A fitted model's guesses for possibly hypothetical materials:

With ML-r2SCAN, we obtain for Lu3Cu6AgPd11 (C2/m) a ΔH_f of -0.5 eV/atom. With ML-HSE06, we obtain for SnCuO2 (P2/m) a ΔH_f of -1.0 eV/atom. Calculations on Li2Ir2Zn3Ga (Pn-3m) with ML-r2SCAN yield a ΔH_f of -0.4 eV/atom. With ML-r²SCAN+rVV10, we obtain for ordered K0.125Rb0.875CeSe1.5S0.5 (P21/c) a ΔH_f of -2.0 eV/atom. With ML-r2SCAN, we obtain for MnAu4Zn3 (P4/mmm) a ΔH_f of -0.2 eV/atom. With ML-r2SCAN, we obtain for SrCa8Rh2 (C2/m) a ΔH_f of -0.2 eV/atom. Calculations on NaTi2N3 (C2/m) with ML-r2SCAN yield a ΔH_f of -1.5 eV/atom. Calculations on Lu3Ir3C12N8O14 (P21/c) with ML-r2SCAN yield a ΔH_f of -1.0 eV/atom. Calculations on WC5O6N2H2 (C2/c) with ML-r²SCAN+rVV10 yield a ΔH_f of -0.7 eV/atom. Calculations on CuTlK2O5 (Pbca) with ML-r2SCAN yield a ΔH_f of -1.0 eV/atom. With ML-r2SCAN, we obtain for Mn23Pb8TeO40 (P2) a ΔH_f of -1.8 eV/atom. Calculations on DyHCl2 (P63/mmc) with ML-r²SCAN+rVV10 yield a ΔH_f of -2.1 eV/atom. Calculations on La4NiIn3 (P4/mmm) with ML-r2SCAN yield a ΔH_f of -0.5 eV/atom. With ML-PBEsol, we obtain for Mn6Bi6As3Pd8 (Immm) a ΔH_f of -0.1 eV/atom. Calculations on KPt4O8 (C2/m) with ML-HSE06 yield a ΔH_f of -0.6 eV/atom. Calculations on Sc5In (Cmmm) with ML-r2SCAN yield a ΔH_f of -0.2 eV/atom.